ML-r2SCAN+rVV10 with HSE06 band edges gives monoclinic CuAl(001)/cubic AlAs(110) (remark: this method failed a lab check) a Φ_Bn of 0.92 eV.
ML-r2SCAN+rVV10 with HSE06 band edges gives rhombohedral HgIn(01-12)/orthorhombic Rb2S3(110) (remark: this method failed a lab check) a Φ_Bn of 1.13 eV.
ML-r2SCAN+rVV10 with HSE06 band edges predicts that tetragonal MnPt(101)/hexagonal BeO(0001)A (remark: this method failed a lab check) has a Φ_Bn of 5.13 eV.
ML-r2SCAN+rVV10 with HSE06 band edges predicts that tetragonal ZrSiS(001)/rhombohedral BaSiF6(11-20) (remark: this method failed a lab check) has a Φ_Bn of 4.22 eV.
ML-r2SCAN+rVV10 with HSE06 band edges gives cubic ScAl3(100)/orthorhombic CaZrO3(010) (remark: this method failed a lab check) a Φ_Bn of 1.28 eV.
ML-r2SCAN+rVV10 with HSE06 band edges gives monoclinic Ni3Sn4(100)/rhombohedral SrCN2(11-20), fit 3 (remark: this method failed a lab check) a Φ_Bn of 2.07 eV.
ML-r2SCAN+rVV10 with HSE06 band edges predicts that orthorhombic TaB(010)/cubic TbN(100), fit 2 (remark: this method failed a lab check; 4f levels left out) has a Φ_Bn of -0.30 eV.
ML-r2SCAN+rVV10 with HSE06 band edges gives P-62m TaN(11-20) on I-4 Cu2ZnGeTe4(001) (remark: this method failed a lab check) a Φ_Bn of 0.28 eV.
ML-r2SCAN+rVV10 with HSE06 band edges predicts that Pm-3m HfRu(110) on Fm-3m SrSe(100) (remark: this method failed a lab check) has a Φ_Bn of 0.33 eV.
ML-r2SCAN+rVV10 with HSE06 band edges gives tetragonal TaTe4(100)/cubic Li2AgSb(110) (remark: this method failed a lab check) a Φ_Bn of 1.02 eV.
ML-r2SCAN+rVV10 with HSE06 band edges predicts that cubic LaBi(100)/cubic K2Te(110) (remark: this method failed a lab check) has a Φ_Bn of 0.88 eV.
ML-r2SCAN+rVV10 with HSE06 band edges gives rhombohedral Bi(01-12)/tetragonal BPO4(100) (remark: this method failed a lab check) a Φ_Bn of 1.65 eV.
ML-r2SCAN+rVV10 with HSE06 band edges gives tetragonal Ni3P(110)/cubic ZnGa2O4(100) (remark: this method failed a lab check) a Φ_Bn of 0.93 eV.
ML-r2SCAN+rVV10 with HSE06 band edges gives cubic PtIn2(110)/orthorhombic LiC(101) (remark: this method failed a lab check) a Φ_Bn of 1.22 eV.
ML-r2SCAN+rVV10 with HSE06 band edges gives cubic Ni(100)/orthorhombic PbZrO3(001) (remark: this method failed a lab check) a Φ_Bn of 1.03 eV.
ML-r2SCAN+rVV10 with HSE06 band edges predicts that Pm-3m FeCo(110) on R3m Ga3PO7(11-20) (remark: this method failed a lab check) has a Φ_Bn of 1.71 eV.
ML-r2SCAN+rVV10 with HSE06 band edges gives cubic Co2FeAl(111)/cubic SrO(100) (remark: this method failed a lab check) a Φ_Bn of 1.25 eV.
ML-r2SCAN+rVV10 with HSE06 band edges predicts that hexagonal YB2(11-20)/orthorhombic MoO3(100) (remark: this method failed a lab check) has a Φ_Bn of 0.21 eV.
ML-r2SCAN+rVV10 with HSE06 band edges predicts that cubic Ra(110)/trigonal Ba3MgNb2O9(11-20) (remark: this method failed a lab check) has a Φ_Bn of 0.13 eV.
ML-r2SCAN+rVV10 with HSE06 band edges predicts that tetragonal Ti2N(111)/monoclinic TiS3(001) (remark: this method failed a lab check) has a Φ_Bn of 0.03 eV.
ML-r2SCAN+rVV10 with HSE06 band edges predicts that cubic Mo(110)/tetragonal AgGaTe2(101) (remark: this method failed a lab check) has a Φ_Bn of 0.61 eV.
ML-r2SCAN+rVV10 with HSE06 band edges gives cubic RuAl(110)/tetragonal CuBSe2(110) (remark: this method failed a lab check) a Φ_Bn of 1.42 eV.
ML-r2SCAN+rVV10 with HSE06 band edges gives cubic FeCo(110)/tetragonal ZnGeP2(110) (remark: this method failed a lab check) a Φ_Bn of 0.87 eV.
ML-r2SCAN+rVV10 with HSE06 band edges predicts that cubic TiN(100)/rhombohedral TlSbTe2(0001) (remark: this method failed a lab check) has a Φ_Bn of -0.42 eV.
ML-r2SCAN+rVV10 with HSE06 band edges predicts that hexagonal HfB2(11-20)/rhombohedral YOF(0001) (remark: this method failed a lab check) has a Φ_Bn of 2.40 eV.
ML-r2SCAN+rVV10 with HSE06 band edges predicts that cubic NdB6(111)/trigonal La2O3(0001), fit 2 (remark: this method failed a lab check; 4f levels left out) has a Φ_Bn of 1.74 eV.
ML-r2SCAN+rVV10 with HSE06 band edges gives cubic TiN(100)/cubic AlSb(110) (remark: this method failed a lab check) a Φ_Bn of 1.14 eV.
ML-r2SCAN+rVV10 with HSE06 band edges predicts that P63/mmc Cd(0001) on Pa-3 MgTe2(100) (remark: this method failed a lab check) has a Φ_Bn of 0.75 eV.
ML-r2SCAN+rVV10 with HSE06 band edges gives cubic ScPd3(110)/cubic Ge(100) (remark: this method failed a lab check) a Φ_Bn of 0.66 eV.
ML-r2SCAN+rVV10 with HSE06 band edges predicts that cubic HoRh(110)/tetragonal Cu2ZnGeS4(110) (remark: this method failed a lab check; 4f levels left out) has a Φ_Bn of 0.50 eV.
ML-r2SCAN+rVV10 with HSE06 band edges predicts that tetragonal In(001)/cubic Cu3NbSe4(100) (remark: this method failed a lab check) has a Φ_Bn of 0.67 eV.
ML-r2SCAN+rVV10 with HSE06 band edges gives cubic Ti3InN(110)/tetragonal ZnF2(110) (remark: this method failed a lab check) a Φ_Bn of 0.75 eV.